## MnK6N3 in No. 174
ML-hybrid DFT (HSE06) results
estimated energy gap: 0.00 eV

## Hf2Ga/diamond (001)
ML-r2SCAN with HSE06 band edges results
remark: this method failed a lab check
n-type Schottky barrier height: 3.93 eV

## Ba3LaScSe6 in R-3c
ML-r2SCAN+rVV10 results
K0: 45.9 GPa

## InGaP (12.5% In)/GaAsP (31.25% P) heterojunction on a (001) Si0.71875Ge0.28125 substrate
ML-HSE06 + spin-orbit coupling results
remark: this method failed a lab check
Ec(GaAs0.6875P0.3125) - Ec(In0.125Ga0.875P): 0.04 eV

## Mn3O4 in No. 229
ML-r2SCAN+U results
remark: without LO-TO splitting
ω_max(Γ): 597 1/cm

## Cu2In6ScGe4N13 in No. 107
ML-DFT (r2SCAN) results
resistivity ρ at 300 K: 47 μΩ-cm

## Fe2BaO3 in No. 6
ML-r2SCAN+rVV10 results
G-modulus: 32.7 GPa

## amorphous Ge12Ga5S83
an ML model of a learned potential results
specific mass: 2.28 g cm⁻³

## AlSb/ZnS0.125Te0.875 on ZnS0.125Te0.875(110)
ML-HSE06 + spin-orbit coupling results
remark: this method failed a lab check
Ec(ZnS0.125Te0.875) - Ec(AlSb): 0.09 eV

## C12H8N2Te4Pd in No. 14
ML-r2SCAN+rVV10 results
effective mass of holes: 1.75 m₀

## amorphous Si13.3Zr13Ti7O66.7
ML-r2SCAN+rVV10 results
remark: a learned potential made the glass
gravimetric density: 3.77 g cm⁻³

## NaAsO3NH3 in No. 173, oxygen-site chlorine (Cl_O)
ML-hybrid DFT (HSE06) results
remark: further charges may be stable
E(+1/0) - E_VBM: 3.75 eV